BaCu(PO4)F2 [P21/c] (at 300 K) was studied in ML-r²SCAN+U, where its percent of heat-carrying phonon scattering due to four-phonon processes equals 15.1.

Within ML-r2SCAN, the calcium tin germanide Ca₈SnGe₂ [C2/m, no. 12] is found to have a bulk modulus B of 29 GPa.